Machine-learning estimates for known or invented materials.

With ML-r²SCAN, we obtain for a rhombohedral Na3Pt7B2(10-11) slab (R-3m) a surface energy of 1.28 J/m2. Calculations on amorphous Mg72Se28 oxynitride with 12% N with ML-r²SCAN (remark: a learned potential made the glass) yield a predicted gap with tail states of 2.99 eV. With ML-r²SCAN, we obtain for Na3Bi3Te4S2 (P4/n) a static dielectric constant of 74. With ML-r²SCAN, we obtain for the (100) surface of PdS2 (Pa-3) an adsorption energy of H by r2SCAN of 0.16 eV. Calculations on NbIr3 on diamond(110) with ML-r²SCAN yield an interface energy of 4.62 J/m². With ML-r2SCAN+rVV10 with HSE06 band edges, we obtain for selenium-site fluorine (FSe) in rhombohedral gallium monoselenide (GaSe) (R3m) (in the growth environment that most promotes this defect) (remark: further charges may be stable) a formation energy with Fermi level in mid gap of 1.62 eV. With ML-HSE, we obtain for ZrNbS3N (P21/c) (remark: without LO-TO splitting) a highest zone-center phonon frequency of 725 cm-1. With ML-r²SCAN, we obtain for a single Al ↔ Be site swap in tetragonal BeGaAlTe4 (I-4) (charge: 0) an energy to exchange two nearby atoms of 0.24 eV. With ML-r²SCAN, we obtain for Ti3Ir on amorphous HfO2 with 4.5 O/nm² between them (remark: a learned potential made the glass) a unrelaxed work of separation of 4.02 J/m². With ML-r2SCAN and r2SCAN+rVV10, we obtain for monoclinic Ba5SrO6 (C2/m) a static dielectric constant of 45.3. Calculations on amorphous In15Ge17Se68 with ML-r2SCAN+rVV10 (remark: a learned potential made the glass) yield a density of 4.67 g/cm³. Calculations on amorphous SiO2/HfO2 with a mixed-oxide dipole layer (75% Ag, 25% Ba) with ML-r²SCAN (remark: a learned potential made the glass; this method failed a lab check; the HfO2 is largely crystalline) yield a threshold shift of -1.099 V. With ML-HSE06 with spin–orbit coupling, we obtain for In0.3125Al0.6875As/Al0.1875Ga0.8125As0.0625Sb0.9375 on InAs0.625P0.375(001) (remark: this method failed a lab check) a hole barrier from the first layer into the second of -0.79 eV. Calculations on a Zr3Ir contact to cadmium telluride (001) with ML-r2SCAN with HSE06 band edges (remark: this method failed a lab check) yield an electron barrier of 0.33 eV. With ML-r2SCAN+rVV10, we obtain for Nb3B4(001)/cubic tantalum nitride (100) (remark: this method failed a lab check) a work of separation of 3.96 J/m². With ML-r2SCAN+U, we obtain for MgVO3 (P4mm) (remark: without LO-TO splitting) a highest zone-center phonon frequency of 865 cm-1.